Estimated by a model fitted to DFT

Formula; Method; Remark; W_sep [J/m2]
Sb(0001)/rock salt-type BaO(110) interface; ML-predicted r2SCAN+rVV10; this method failed a lab check: a work of adhesion's change between two substrates; 0.7
P63/mmc K3As(0001) on Fd-3m ZnAl2O4(111); ML-predicted r2SCAN+rVV10; -; 2.23
P6/mmm MgB2(10-11) on P63/mmc WSe2(0001); ML-predicted r2SCAN+rVV10; this method failed a lab check: work of separation; 0.58
monoclinic LuNbO4(110)/tetragonal Na2HgO2(001); ML-predicted r2SCAN+rVV10; -; 0.9
Au(111)/wurtzite-type AlN(10−10) interface; ML-predicted r2SCAN+rVV10; this method failed its lab check; 1.88
I41md TaAs(103) on Fm-3m NbC(100); ML-predicted r2SCAN+rVV10; -; 1.15
hexagonal SrPd5(0001)/trigonal Co2AlSi2(11-20); ML-predicted r2SCAN+rVV10; -; 3.73
bcc Li(110)/tetragonal V3B2(100); ML-predicted r2SCAN+rVV10; -; 2.45
orthorhombic Fe3Al2Si4(010)/hexagonal Zr(0001); ML-predicted r2SCAN+rVV10; -; 3.49
Fd-3m TiW(111) [bcc (111)] on P-3m1 PtTe2(0001); ML-predicted r2SCAN+rVV10; -; 2.77
monoclinic NbSb2(001)/orthorhombic Ag2O3(010); ML-predicted r2SCAN+rVV10; this method failed a lab check: work of separation; 7.67
tetragonal NiSi3P4(100)/HfO2(010) [Pbca]; ML-predicted r2SCAN+rVV10; -; 1.31
cubic ScPt3(111)/L21 Co2MnAl(100); ML-predicted r2SCAN+rVV10; -; 4.3
fcc Al(100)/TiO2(101) [I41/amd]; ML-predicted r2SCAN+rVV10; this method failed a lab check: work of separation; 0.95
Fm-3m Au(110) on Pmmn Cu3Al(001); ML-predicted r2SCAN+rVV10; -; 3.04
fcc Au(110)/tetragonal SrNb4O6(001); ML-predicted r2SCAN+rVV10; -; 1.78